Estimates for ideal, clean interfaces

formula & theory & remark & W_sep [J/m²] \\
\hline
fcc Au (100) covered by cubic ScPd3 (100) & ML-predicted r2SCAN+rVV10 & - & 3.97 \\
cubic V3Si (100) covered by cubic TaC (100) & ML-predicted r2SCAN+rVV10 & - & 2.99 \\
cubic LuNiSb (110) covered by cubic BeSe (110) & ML-predicted r2SCAN+rVV10 & - & 0.81 \\
hexagonal YCu5 (10-10) covered by monoclinic Ni3Sn4 (100) & ML-predicted r2SCAN+rVV10 & - & 3.44 \\
TiO2 (100) [P4_2/mnm] covered by cubic TiW (100) [bcc (100)] & ML-predicted r2SCAN+rVV10 & this method failed a lab check: work of separation & 2.49 \\
R-3 Ba2BiSbO6(01-12) on I-4 Cu2ZnGeTe4(001) & ML-predicted r2SCAN+rVV10 & - & 0.99 \\
fcc Ni (100) covered by cubic LaCd (100) & ML-predicted r2SCAN+rVV10 & - & 3.65 \\
trigonal CaMg2Bi2 (10-11) covered by bcc Na (110) & ML-predicted r2SCAN+rVV10 & this method failed a lab check: work of separation & 0.42 \\
Pm-3m TbZn(110) on R-3m KTbS2(0001) & ML-predicted r2SCAN+rVV10 & this method failed a lab check: work of separation & 0.36 \\
P63/mmc Nb2GaC(10-10) on Pm-3m LaZn(110) & ML-predicted r2SCAN+rVV10 & - & 1.95 \\
P4/nmm PrOCl(001) on P42/nmc ZrO2(100) & ML-predicted r2SCAN+rVV10 & - & 0.41 \\
P42/mnm RuO2(101) on Fm-3m NbN(100) & ML-predicted r2SCAN+rVV10 & - & 2.74 \\